Surrogate-model predictions

Fm-3m InTe(100) on Fdd2 Sr3P4(100) by ML-predicted r²SCAN+rVV10 (remark: this method failed a lab check: work of separation) -> separation work 0.95 J m⁻²